Estimated by a model fitted to DFT

formula	theory	remark	work of separation per unit area [J/m²]
P-3m1 Ta2C(0001)/Fm-3m ZrO2(111) junction	ML-predicted r2SCAN+rVV10	this method failed a lab check: work of separation	2.23
Pm-3m KMgH3(100)/Fm-3m CaS(100) junction	ML-predicted r2SCAN+rVV10	-	0.36
C2/c BiVO4(010)/Fm-3m LiF(100) junction	ML-predicted r2SCAN+rVV10	-	0.33
P63/mmc Hf3Al3C5(0001)/Pnma LaAsTe(001) junction	ML-predicted r2SCAN+rVV10	this method failed a lab check: work of separation	1.54
Pm-3m Ti3AlC(100)/P63/mmc Ru(10-10) junction	ML-predicted r2SCAN+rVV10	-	4.91
P63/mmc NiAs(10-10)/P4/mbm Hf3Si2(110) junction	ML-predicted r2SCAN+rVV10	-	4.23
Pm-3m FeCo(110)/I-42d CuGaS2(101) junction	ML-predicted r2SCAN+rVV10	this method failed a lab check: work of separation	2.05
R-3 CaPdF6(01-12) on P63/mmc YCuO2(10-10)	ML-predicted r2SCAN+rVV10	-	1.11